Machine-learning estimates, not calculations

- chalcopyrite magnesium germanium phosphide (001) covered by hexagonal InGaO₃ (112̄0): ML-predicted r2SCAN+rVV10 work of separation 1.8 J m-2
- trigonal discandium carbide (011̄1) covered by cubic cobalt disilicide (111): ML-predicted r2SCAN+rVV10 work of separation 3.1 J m-2
- tetragonal titanium aluminide (001) covered by monoclinic molybdenum ditelluride (001): ML-predicted r2SCAN+rVV10 work of separation 2.1 J m-2
- chalcopyrite copper indium telluride (110) covered by orthorhombic zinc orthostannate (100) [spinel (110)]: ML-predicted r2SCAN+rVV10 work of separation 1 J m-2
- cubic TmMg (110) covered by cubic niobium-tin (110): ML-predicted r2SCAN+rVV10 work of separation 3.1 J m-2
- rhombohedral Ca₂PI (101̄4) covered by hexagonal cobalt (0001): ML-predicted r2SCAN+rVV10 (remark: this method failed a lab check: work of separation) work of separation 1.6 J m-2
- I4/mmm NbPd3(112) on Imma MgB7(011): ML-predicted r2SCAN+rVV10 (remark: this method failed a lab check: work of separation) work of separation 3.6 J m-2
- Re(0001) on PtSi(011) (MnP structure): ML-predicted r2SCAN+rVV10 (remark: this method has passed no lab check, and failed one on pairs that react) work of separation 3.4 J m-2
- orthorhombic platinum digermanide (010) covered by orthorhombic AuSn₄ (001): ML-predicted r2SCAN+rVV10 work of separation 1.5 J m-2
- cubic erbium antimonide (100) covered by tetragonal titanium hydride (112): ML-predicted r2SCAN+rVV10 work of separation 1.5 J m-2
- cubic TmAu (100) covered by NaCl-type thorium monophosphide (100): ML-predicted r2SCAN+rVV10 work of separation 2 J m-2
- Fm-3m NbN(100) on C2/m Ga4GeO8(20-1): ML-predicted r2SCAN+rVV10 (remark: this method failed a lab check: work of separation) work of separation 1.2 J m-2